Surrogate-model predictions

## LaAlO3 [R-3c], vanadium migration by the interstitial mechanism, rhombohedral, charge +5
surrogate r²SCAN results
migration barrier: 2.78 eV

## beta-Si₃N₄, Ti–Na defect pair (Ti_Si–Na_Si)
surrogate HSE results
remark: shallow levels aren't counted
(+1/0) CTL above the VBM: 0.46 eV

## tetragonal ZrO₂ [P4₂/nmc], interstitial Cu (Cuᵢ) diffusion, neutral
ML-estimated r²SCAN results
migration barrier: 1.38 eV

## monoclinic HfO₂, Ta–Fe defect pair (Ta_Hf–Fe_Hf)
ML-HSE results
remark: shallow levels aren't counted
(+2/+1) CTL above the VBM: 0.51 eV

## ordered Hf₀.₅Zr₀.₅O₂ [Pc], W–Li defect pair (W_Hf–Li_Hf), ordered alloy
ML-predicted HSE results
pair binding energy (Fermi level at the host's own trapped hole's level, > 0 is attractive): 0.14 eV

## tetragonal TiSrO₃ [I4/mcm], interstitial F (Fᵢ) diffusion, -1 charge state
ML-estimated r²SCAN results
migration barrier: 1.08 eV

## wurtzite GaN [P6₃mc], N–Be defect pair (Nᵢ–Beᵢ)
surrogate HSE results
remark: shallow levels aren't counted
(+3/+2) CTL below the CBM: 3.06 eV

## wurtzite AlN [P6₃mc], Li–Mn defect pair (Liᵢ–Mn_Al)
surrogate HSE results
pair binding energy ((Mn_Al-Liᵢ)⁺¹ formed from Mn_Al⁰ + Liᵢ⁺¹, > 0 is attractive): 0.26 eV

## bixbyite In2O3 [Ia-3], N on O's site next to interstitial Mn
estimated HSE results
pair binding energy ((N_O-Mnᵢ)⁺² formed from N_O⁰ + Mnᵢ⁺², > 0 is attractive): 1.58 eV

## 4H-SiC, S–In defect pair (S_C–In_Si)
ML-predicted HSE results
pair binding energy (EF at the CBM, > 0 is attractive): 0.5 eV

## sapphire (Al₂O₃), Ti–S defect pair (Ti_Al–S_O)
ML-predicted HSE results
pair binding energy ((S_O-Ti_Al)⁺³ formed from S_O⁺² + Ti_Al⁺¹, > 0 is attractive): -0.5 eV

## diamond-cubic Ge [Fd-3m], Zn on Ge's site next to interstitial O
ML-predicted HSE results
pair binding energy ((Zn_Ge-Oᵢ)⁻¹ formed from Zn_Ge⁻² + Oᵢ⁰ + h⁺, > 0 is attractive): 0.13 eV